# Neural-network predictions for known or invented materials (not first-principles results)

ML-DFT (r2SCAN) gives CeNb6Sb2C8 (P21/m) an estimated bandgap of 0.00 eV.
ML-DFT (r2SCAN) gives a (51-1)-oriented surface of YPd3Sn2 (C2/m) an E_surf of 1.06 J/m^2.
ML-DFT (r2SCAN) predicts that one aluminum and one ruthenium atom with their lattice sites swapped in AlRu3 (Pm-3m) (charge: 0) has a ΔE for site exchange of a nearby atom pair of 0.32 eV.
ML-r2SCAN and HSE06 predicts that CuN2O6 (P-1) has a high-frequency dielectric constant of 2.75.
ML-DFT (r2SCAN) predicts that a neutral vacancy on the Sb sublattice (V(Sb)) in SbS (Fm-3m) (in the antimony-rich limit) has a formation enthalpy of -0.78 eV.
ML-hybrid DFT (HSE06) predicts that a (001)-oriented surface of ZnSb2F12 (P-1) (from the bulk band edges) has a valence band maximum below the vacuum level of 12.06 eV.
ML-DFT (r2SCAN) gives PtIn2 on CdSe(10-10) an interfacial energy σ of 0.70 J/m^2.
ML-DFT (r2SCAN) gives a (201)-oriented surface of TiNi3 (Pmmn) an electron work function of 4.62 eV.
ML-r2SCAN+rVV10 with HSE06 band edges predicts that P63/mmc NiSb(10-11) on P42/mnm SnO2(101) (remark: this method failed a lab check) has an n-type Schottky barrier of 0.02 eV.
ML-r2SCAN+rVV10 with HSE06 band edges predicts that a Ce atom occupying a La lattice site (Ce(La)) in La3NiGeSe7 (P63) (under the most favorable growth conditions for the defect) (remark: further charges may be stable) has an E_form (EF at midgap) of 0.34 eV.
ML-DFT (r2SCAN) predicts that Ca2Se3RuSn4 (P3) has an estimated bandgap of 0.04 eV.
ML-r2SCAN+rVV10 predicts that the Ni(001)/B-terminated aluminium diboride-type VB2(0001) interface (remark: this method failed a lab check) has an interface separation energy of 5.02 J/m^2.
ML-r2SCAN+rVV10 with HSE06 band edges predicts that Fm-3m PbTe(110) on P-4m2 AlInAs2(112) [zincblende (110)] has a band offset VBM(film) − VBM(substrate) of 0.01 eV.
ML-hybrid DFT (HSE06) gives (Al2O3)0.399(SiO2)0.448(TiO2)0.154 glass (remark: a learned potential made the glass) an estimated band gap (tail states included) of 4.51 eV.
ML-r2SCAN+rVV10 gives the (110) surface of Ba4BiSb4Rh4 (P4/mmm) an electron work function of 3.24 eV.
an ML model of a learned potential gives (SiO2)0.54(MgO)0.46 glass a density (d) of 2.56 g/cm^3.